Rough figures, taken from calculations and perturbed at random.

Based on approximate HSE06 hybrid DFT, the binding energy of the complex for Fermi energy at the conduction band edge (positive means attraction) for the P_C–Al_C pair in cubic diamond (carbon) is estimated at -1.1 eV.
Checked the approximate r²SCAN+rVV10 with HSE06 band edges conduction band discontinuity ΔE_c (positive if higher in La₂O₃) for trigonal La₂O₃ (0001) on top of orthorhombic BaB₂Se₆ (001) and got 1.36 eV.
The approximate HSE06 with spin–orbit coupling result for the segregation energy relative to the bulk of the In dopant occupying Si site 1 in plane 1 of an amorphous Ti₀.₅₀Si₀.₅₀ contact to Si (1 Ti and 4 Si nearest neighbors, sample 23) is -1.38 eV.
Here the E(impurity in Ge) − E(impurity in Si) for zinc occupying Ge or Si lattice sites at the interface of germanium on (111)-oriented silicon (1.95 × 10¹⁴ atoms per square centimeter) is given by approximate HSE06 hybrid DFT as about -0.99 eV.
Approximate r2SCAN meta-GGA predicts the E_seg at the most stable site for Ge in Ti at 850 K to be about -0.56 eV.
Note that the approximate r2SCAN meta-GGA impurity transfer energy from bulk GaN to bulk Al₀.₂₅Ga₀.₇₅N for the Al₀.₂₅Ga₀.₇₅N/GaN(0001) heterojunction with an interfacial Bi_N defect (2.85 × 10¹⁴ atoms per square centimeter) is 0.42 eV.
We consider silicon-site vanadium next to carbon-site chlorine in 4H-silicon carbide, for which the approximate HSE06 hybrid DFT binding energy of the complex for neutral pair from neutral constituents (positive means attraction) is about 1.96 eV.
Within the approximate r2SCAN meta-GGA approximation, the lowest calculated energy vs. the NN pair (charge 0, separation 3.74 Å) for S on N's site next to Zn on Ga's site in wurtzite GaN (P63mc) takes the value 0.5 eV.
[approximate r²SCAN+rVV10] The separation work for hexagonal TaSi₂ (0001) on a delafossite PtCoO₂ (0001) substrate is about 7.34 J m⁻².
The binding energy of the complex for neutral pair from neutral constituents (positive means attraction) for the S_N–O_N pair in wurtzite gallium nitride (P6₃mc), according to approximate HSE06 hybrid DFT, is about 0.28 eV.
The approximate r2SCAN meta-GGA prediction for the dopant energy at the interface relative to that in bulk GaN of the In₀.₂₅Ga₀.₇₅N/GaN(0001) heterojunction with an interfacial S_N defect (0.95 × 10¹⁴ atoms per square centimeter) is -0.63 eV.
If you need the E_c − E_F at the interface for a TaB₂/GaAs (100) Schottky contact (remark: this method failed a lab check: a barrier's change between two contacts on one III–V crystal; this method failed a lab check: a barrier's change between two nitrides or other such compounds on Si or Ge), approximate r²SCAN with HSE06 band edges gives about 0.65 eV.
